Surrogate-model predictions

| Compound | Theory | Remark | Result |
|---|---|---|---|
| Pnma Nb2C(100) on I4/mmm MoSi2(101) | ML-estimated r2SCAN+rVV10 | - | work of interfacial separation 4.09 J/m2 |
| cubic Au(111) on cubic YB12(110) | ML-estimated r2SCAN+rVV10 | - | work of interfacial separation 2.39 J/m2 |
| orthorhombic BaGeO3(001) on hexagonal CdBr2(0001) | ML-estimated r2SCAN+rVV10 | - | work of interfacial separation 0.27 J/m2 |
| tetragonal Hf2Ge(112) on orthorhombic Cu3Ge(100) | ML-estimated r2SCAN+rVV10 | - | work of interfacial separation 3.16 J/m2 |
| Na(110) on LiYF4(112) (scheelite structure) | ML-estimated r2SCAN+rVV10 | this method failed a lab check: a work of adhesion's change between two substrates | work of separation (WoS) 0.4 J/m2 |
| cubic VRh3(100) on tetragonal CaMoO4(001) | ML-estimated r2SCAN+rVV10 | this method failed a lab check: work of separation | work of interfacial separation 2.14 J/m2 |
| tetragonal La2BiO2(103) on hexagonal BaAgSb(11-20) | ML-estimated r2SCAN+rVV10 | this method failed a lab check: work of separation | work of interfacial separation 0.77 J/m2 |
| Pm-3m HoMg(110) on Pm-3m NdCd(110) | ML-estimated r2SCAN+rVV10 | - | work of interfacial separation 2.18 J/m2 |
| cubic Rh2P(111) on rhombohedral RbSmSe2(10-14) | ML-estimated r2SCAN+rVV10 | this method failed a lab check: work of separation | work of interfacial separation 0.97 J/m2 |
| cubic Pt(111) on orthorhombic Sr3Sn2O7(100) | ML-estimated r2SCAN+rVV10 | this method failed a lab check: work of separation | work of interfacial separation 1.08 J/m2 |
| cubic YPt3(110) on hexagonal CdBr2(0001) | ML-estimated r2SCAN+rVV10 | this method failed a lab check: work of separation | work of interfacial separation 0.85 J/m2 |
| monoclinic Te2O5(100) on tetragonal HfO2(100) | ML-estimated r2SCAN+rVV10 | - | work of interfacial separation 1.14 J/m2 |